# Machine-learning estimates for materials that may not exist (not calculations)

When Zr5IrSb4 (zirconium iridium antimonide) (R-3m) is calculated with ML-r²SCAN+rVV10, the lowest free-carrier plasma energy is 2.1 eV.

We ran ML-r²SCAN+rVV10 on Hf2SbSe2 (R-3m) and found that its lowest free-carrier plasma energy is 0.9 eV.

We ran ML-r2SCAN on Ba2Ag intermetallic (Pnma) and found that its lowest free-carrier plasma energy is 1.7 eV.

When Ta2SiPt (I4/mmm) is calculated with ML-r2SCAN, the lowest free-carrier plasma energy is 3.7 eV.